Surrogate-model predictions

W (110) [Im-3m] on a TaP (103) [I4_1md] substrate by ML-r²SCAN+rVV10 → work of separation 4.35 J/m²
HfB12 (110) [Fm-3m] on a Fe3Al2Si4 (010) [Cmcm] substrate by ML-r²SCAN+rVV10 → work of separation 3.99 J/m²
film of Cr (110) on Si-ended A15-structured V3Si (111) by ML-r²SCAN+rVV10 (remark: this method has passed no lab check, and failed one on pairs that react) → work of separation 3.93 J/m²
Sm2O2Te (103) [I4/mmm] on a CaMg2As2 (10-11) [P-3m1] substrate by ML-r²SCAN+rVV10 → work of separation 0.89 J/m²